Estimates for ideal, clean interfaces

cubic Cs (100) on trigonal TiS2 (0001) | estimated r2SCAN+rVV10 (remark: this method failed a lab check: work of separation) | ideal work of separation: 0.91 J m⁻²